At the ML-DFT-r2SCAN level, Sr$_{3}$La$_{6}$Ga$_{6}$SnPd$_{3}$ (P4mm, no. 99) shows a rigidity modulus of 23 GPa. According to ML-r2SCAN+U+rVV10, VO(PO$_{4}$) (Pnma, no. 62) has a rigidity modulus of 43 GPa. At the ML-r2SCAN+rVV10 level, Ba3Sr3Sn4P8 (C2/c) shows a rigidity modulus of 27 GPa. At the ML-DFT-r2SCAN level, Hf$_{20}$Ag$_{4}$Bi$_{6}$C$_{5}$ (Cmcm, no. 63) shows a rigidity modulus of 59 GPa. At the ML-r2SCAN+rVV10 level, Rb$_{3}$Na$_{9}$Ti$_{4}$Te$_{18}$ (P6$_{3}$/mmc, no. 194) shows a rigidity modulus of 11 GPa. At the ML-DFT-r2SCAN level, La2LiTlS5 (Pnma) shows a rigidity modulus of 30 GPa. According to ML-DFT-r2SCAN, Ca4NF5 (Immm) has a rigidity modulus of 42 GPa. According to ML-DFT-r2SCAN, Ba$_{2}$LaCrIn$_{12}$Au$_{6}$ (R3m, no. 160) has a rigidity modulus of 25 GPa. According to ML-DFT-r2SCAN, LaRhZnGa$_{2}$ (I$\bar{4}$m2, no. 119) has a rigidity modulus of 27 GPa. According to ML-DFT-r2SCAN, Zr$_{3}$Au$_{3}$C$_{2}$ (R$\bar{3}$m, no. 166) has a rigidity modulus of 64 GPa. At the ML-DFT-r2SCAN level, NaZn$_{2}$Ga (Fm$\bar{3}$m, no. 225) shows a rigidity modulus of 18 GPa. At the ML-r2SCAN+rVV10 level, CS$_{2}$ (I4$_{1}$/acd, no. 142) shows a rigidity modulus of 6 GPa. According to ML-DFT-r2SCAN, Zr$_{2}$Hf$_{2}$Cu$_{2}$O (I4/mmm, no. 139) has a rigidity modulus of 62 GPa. According to ML-DFT-r2SCAN, LaYMoPd$_{4}$Ru (I4/mmm, no. 139) has a rigidity modulus of 46 GPa. According to ML-DFT-r2SCAN, Zr$_{5}$Ti$_{4}$ (P6/mmm, no. 191) has a rigidity modulus of 42 GPa. According to ML-DFT-r2SCAN, Ba$_{4}$Zr$_{16}$Ru$_{3}$Rh (Cmcm, no. 63) has a rigidity modulus of 22 GPa.